ML-r2SCANh predicts that AsSe2 [C2, monoclinic] has a static dielectric constant of 11.9.
ML-RPBE predicts that the (111) surface of Ga2CuAgPd10 [P4mm] has a RPBE-calculated hydrogen adsorption energy ΔE_H* of -0.38 eV.